A fitted model's guesses for real and hypothetical materials:

Calculations on HfPdGaBe in P-3m1 with ML-r²SCAN yield a solar absorptance of an opaque sample of 46.6 %.
Calculations on tetragonal MgCo5S in P4/mmm with ML-r²SCAN yield a solar absorptance of an opaque sample of 38.5 %.
With ML-r²SCAN+rVV10, we obtain for rhombohedral Ba4Pt2Sn5 in R-3m a solar absorptance of an opaque sample of 49.8 %.
Calculations on orthorhombic Ca4La2Ni12BSb6As5 in Immm with ML-r²SCAN yield a solar absorptance of an opaque sample of 48.0 %.